Machine-learning estimates, not calculations

the HoS(100)/WSi$_{2}$(001) interface was studied in estimated r2SCAN+rVV10, where its work of separation equals 1.84 J/m².

Within estimated r2SCAN+rVV10, the ScS(100)/CaO(100) interface (remark: this method failed a lab check: work of separation) is found to have a work of separation of 0.53 J/m².

Within estimated r2SCAN+rVV10, P63/mmc Zr2InN(0001) on Pm-3m YPd3(100) is found to have a work of separation of 4.7 J/m².

Within estimated r2SCAN+rVV10, the Ti$_{5}$Si$_{3}$(10-10)/Sr$_{3}$BiN(110) interface (remark: this method failed a lab check: work of separation) is found to have a work of separation of 2.07 J/m².

Within estimated r2SCAN+rVV10, the TiGe$_{2}$(111)/Ni$_{3}$S$_{2}$(10-11) interface is found to have a work of separation of 1.34 J/m².

the MnAs(10-10)/trigonal La$_{2}$O$_{3}$(01-11) interface was studied in estimated r2SCAN+rVV10 (remark: this method failed a lab check: work of separation), where its work of separation equals 0.78 J/m².

the MnPt(110)/Zr$_{5}$Si$_{3}$(10-10) interface was studied in estimated r2SCAN+rVV10, where its work of separation equals 3.75 J/m².

the cubic GeTe(110)/MgAl$_{2}$O$_{4}$(100) interface was studied in estimated r2SCAN+rVV10, where its work of separation equals 0.73 J/m².

the Ni(001)–CaMoO$_{4}$(001) (scheelite type) interface was studied in estimated r2SCAN+rVV10 (remark: this method failed a lab check: a work of adhesion's change between two substrates), where its work of separation equals 1.31 J/m².

Within estimated r2SCAN+rVV10, the Rh(111)–V-ended V$_{3}$Si(001) (A15 type) interface (remark: this method has passed no lab check, and failed one on pairs that react) is found to have a work of separation of 5.03 J/m².

the FePt(101)/NdPt$_{2}$(110) interface was studied in estimated r2SCAN+rVV10, where its work of separation equals 3.16 J/m².

the Mo(100)/Co$_{2}$FeAl(110) interface was studied in estimated r2SCAN+rVV10, where its work of separation equals 4.57 J/m².

the TiRe(111)/CaPtF$_{6}$(01-12) interface was studied in estimated r2SCAN+rVV10 (remark: this method failed a lab check: work of separation), where its work of separation equals 4.76 J/m².

Within estimated r2SCAN+rVV10, the Os(10-11)/NiAl(110) interface is found to have a work of separation of 4.76 J/m².

Within estimated r2SCAN+rVV10, the Hf$_{3}$AlN(021)/ThRh$_{3}$(100) interface is found to have a work of separation of 5.92 J/m².

the Ir$_{2}$Si(100)/Ba$_{3}$Nb$_{2}$O$_{8}$(01-12) interface was studied in estimated r2SCAN+rVV10 (remark: this method failed a lab check: work of separation), where its work of separation equals 1.23 J/m².

Within estimated r2SCAN+rVV10, the CuInS$_{2}$(101)/ZnSiO$_{3}$(110) interface is found to have a work of separation of 0.77 J/m².

the K$_{2}$PdCl$_{4}$(001)/BaNiF$_{6}$(10-10) interface was studied in estimated r2SCAN+rVV10, where its work of separation equals 0.6 J/m².

Within estimated r2SCAN+rVV10, I4/mcm CuAl2(101) on I4/mmm Ba2PbO4(112) (remark: this method failed a lab check: work of separation) is found to have a work of separation of 2.48 J/m².

the Mg$_{2}$PN$_{3}$(100)/GeS(100) interface was studied in estimated r2SCAN+rVV10, where its work of separation equals 0.88 J/m².

the Pt(110)/YRh$_{2}$(100) interface was studied in estimated r2SCAN+rVV10, where its work of separation equals 5.01 J/m².

Within estimated r2SCAN+rVV10, the Cu$_{3}$Au(111)–NbC(001) (rock salt type) interface (remark: this method has passed no lab check, and failed one on pairs that react) is found to have a work of separation of 2.14 J/m².

the Fe(110)/VB$_{2}$(10-12) interface was studied in estimated r2SCAN+rVV10, where its work of separation equals 4.44 J/m².

the ZrTe(10-10)/Nb$_{2}$B$_{3}$(111) interface was studied in estimated r2SCAN+rVV10, where its work of separation equals 1.08 J/m².

the YGa$_{2}$(0001)/Ta$_{2}$Si(112) interface was studied in estimated r2SCAN+rVV10, where its work of separation equals 3.04 J/m².

the Nb(100)/ZrGeTe$_{4}$(010) interface was studied in estimated r2SCAN+rVV10 (remark: this method failed a lab check: work of separation), where its work of separation equals 2.62 J/m².

Fm-3m YSb(100) on Fd-3m MgCu2(111) was studied in estimated r2SCAN+rVV10, where its work of separation equals 1.79 J/m².

Within estimated r2SCAN+rVV10, the AuSn(0001)/BaMg$_{2}$As$_{2}$(0001) interface (remark: this method failed a lab check: work of separation) is found to have a work of separation of 1.66 J/m².

Within estimated r2SCAN+rVV10, the YAg(111)/MoC(11-20) interface is found to have a work of separation of 2.9 J/m².

Within estimated r2SCAN+rVV10, the TiIr$_{3}$(111)/Cu(110) interface is found to have a work of separation of 3.65 J/m².

the PrMg$_{2}$(100)/Ti$_{2}$InN(0001) interface was studied in estimated r2SCAN+rVV10, where its work of separation equals 2.83 J/m².

the tetragonal MoO$_{2}$(100)/RuAl$_{2}$(101) interface was studied in estimated r2SCAN+rVV10 (remark: this method failed a lab check: work of separation), where its work of separation equals 2.18 J/m².